# Estimates from a network trained on simulations for possibly hypothetical materials (not calculations)

Formula & Functional & Remark & Work of separation [J/m²] \\
\hline
Pm-3m LiTl(110) on Cmcm BaCu4S3(011), fit 2 & ML-r2SCAN+rVV10 & this method failed a lab check & 1.09 \\
I4̄2d CuInSe₂(101)/Cmc2₁ Mg₂PN₃(100) interface & ML-r2SCAN+rVV10 & this method failed a lab check & 0.67 \\
Fm-3m BaO(100) on P2/c ScTaO4(010) & ML-r2SCAN+rVV10 & this method failed a lab check & 1.24 \\
Fm3̄m Cu(110)/Ibam V₆Si₅(110) interface, coincidence cell 2 & ML-r2SCAN+rVV10 & this method failed a lab check & 3.54 \\
I4̄ ZnGa₂Se₄(100)/C2/c Li₃TaO₄(001) interface & ML-r2SCAN+rVV10 & this method failed a lab check & 0.26 \\
I4̄2d CdSiAs₂(110)/Aem2 Ta₃S₂(010) interface & ML-r2SCAN+rVV10 & this method failed a lab check & 0.32 \\
Pmmn Cu₃Sn(100)/Fm3̄m TiN(100) interface & ML-r2SCAN+rVV10 & this method failed a lab check & 1.29 \\
Pm-3m SrTiO3(100) on I-42m Cu2ZnSiTe4(001) & ML-r2SCAN+rVV10 & this method failed a lab check & 0.79 \\
Pnma Ni₃B(011)/Fm3̄m SrF₂(110) interface & ML-r2SCAN+rVV10 & this method failed a lab check & 0.84 \\
Fd3̄m LaPt₂(100)/Fd3̄m YPt₂(100) interface & ML-r2SCAN+rVV10 & this method failed a lab check & 3.36 \\
Fm3̄m RbF(100)/Pm3̄n Nb₃Pt(110) interface & ML-r2SCAN+rVV10 & this method failed a lab check & 1.07 \\
P4/mbm Nb₃Si₂(100)/Fm3̄m VN(100) interface & ML-r2SCAN+rVV10 & this method failed a lab check & 2.70 \\
R3̄m B₁₃C₂(011̄2)/Cmcm Y₃Ge₄(001) interface & ML-r2SCAN+rVV10 & this method failed a lab check & 3.02 \\
P63/mmc Hf(0001) on F-43m GaN(110) & ML-r2SCAN+rVV10 & this method failed a lab check & 3.79 \\
Pmmn Ag₃Sn(001)/F4̄3m BAs(110) interface & ML-r2SCAN+rVV10 & this method failed a lab check & 1.10 \\
Fd3̄m Ti₂C(100)/P6₃mc BeO(101̄0) interface & ML-r2SCAN+rVV10 & this method failed a lab check & 1.26 \\
P63/mmc WS2(0001) on I4/mcm Mo5Si3(110) & ML-r2SCAN+rVV10 & this method failed a lab check & 1.14 \\
P6₃/mmc Zr₂InN(0001)/R3̄c Al₆Ge₅(101̄1) interface & ML-r2SCAN+rVV10 & this method failed a lab check & 3.33 \\
Im-3m Na(100) on Fd-3m ZnAl2O4(111) & ML-r2SCAN+rVV10 & this method failed a lab check & 2.10 \\
R-3 BaSnF6(01-12) on F-43m BN(110) & ML-r2SCAN+rVV10 & this method failed a lab check & 0.73 \\
Pm3̄m SrHg(110)/P2₁3 RuSi(100) interface & ML-r2SCAN+rVV10 & this method failed a lab check & 2.21 \\
P6₃/mmc Zr(0001)/I4₁/amd BaCu₂O₂(100) interface & ML-r2SCAN+rVV10 & this method failed a lab check & 2.63 \\
I4/mmm ZrAl₃(101)/I4/mmm Nd₂O₂Te(103) interface & ML-r2SCAN+rVV10 & this method failed a lab check & 1.33 \\
I4/mmm In(110) on C2/m Ni3Sn4(001) & ML-r2SCAN+rVV10 & this method failed a lab check & 1.59 \\
P6₃/mmc Dy(0001)/Fm3̄m KBr(100) interface & ML-r2SCAN+rVV10 & this method failed a lab check & 0.40 \\
F4̄3m NbRuSb(100)/P6₃mc InN(101̄0) interface & ML-r2SCAN+rVV10 & this method failed a lab check & 2.50 \\
P6₃mc InN(101̄0)/Fm3̄m MgS(100) interface & ML-r2SCAN+rVV10 & this method failed a lab check & 0.90 \\
Im3̄m Na(110)/Cm ScAl₃N₄(010) [wurtzite (11-20)] interface & ML-r2SCAN+rVV10 & this method failed a lab check & 0.69 \\
Pnma YF3(101) on Fm-3m YH2(111) & ML-r2SCAN+rVV10 & this method failed a lab check & 1.09 \\
P6₃/mcm Ti₅Si₃(101̄0)/I4₁/a CaMoO₄(101) interface & ML-r2SCAN+rVV10 & this method failed a lab check & 2.38 \\
Pbam Pb₃O₄(100)/C2/m MgV₂O₆(001) interface & ML-r2SCAN+rVV10 & this method failed a lab check & 0.68 \\
P6₃/mmc SrCuAs(0001)/R3̄m B(101̄1) interface & ML-r2SCAN+rVV10 & this method failed a lab check & 1.95 \\